compound & symmetry & system & theory & remark & result \\
\hline
CaZnSiH (101) & P4/nmm, #129 & - & ML-DFT (r2SCAN) & - & E_vac − E_F 3.3 eV \\
RaZn2As2 & Pc, #7 & - & ML-r2SCAN+rVV10 & - & formation energy -0.7 eV per atom \\
β-Ga2O3/β-Al1.25Ga0.75O3 on β-AlIn0.25Ga0.75O3(010) & - & - & an ML model of a dielectric-dependent hybrid with spin–orbit coupling & this method failed a lab check & valence-band offset (β-Ga2O3 minus β-Al1.25Ga0.75O3) 0.1 eV \\
non-crystalline Zn0.49Ge0.24Sn0.14In0.13O1.445 & - & - & ML-r2SCAN+rVV10 & a learned potential made the glass & elastic modulus (E) 95 GPa \\
non-crystalline Ge16Si25Te59 & - & - & ML-r2SCAN with HSE06's shift & a learned potential made the glass; this method failed a lab check & estimated Tauc gap energy E_T 0.9 eV \\
ZnCu7Ni & P-3m1, #164 & - & ML-DFT (r2SCAN) & - & formation energy 0.0 eV per atom \\
ZnBeSi2N4 & I-4 & Al on Zn's site & ML-r2SCAN with HSE06 band edges & further charges may be stable & trap level E_t − E_v (+/0) 4.7 eV \\
Sm6Zr3B3Ru12W4 & P31m & - & ML-DFT (r2SCAN) & - & shear modulus μ 71 GPa \\
HgPt4O3 & P2/c & neutral Pt vacancy, Pt-rich & ML-r2SCAN+rVV10 & - & formation energy 0.4 eV \\
CoNbO4 & P21212 & (001) surface & ML-DFT (r2SCAN) & - & surface energy γ 1.3 J m-2 \\
ordered Al1.5Ga0.5O3 (110) & Cmc21, #36 & - & an ML model of the study of adsorption in HSE06 (starting from r2SCAN+U's structures) & - & adsorption energy E_ads of CO calculated with the HSE06 hybrid functional -0.4 eV \\
amorphous Si22Ga12Te66 & - & - & ML-hybrid DFT (HSE06) & a learned potential made the glass & estimated band gap excluding tail states 1.7 eV \\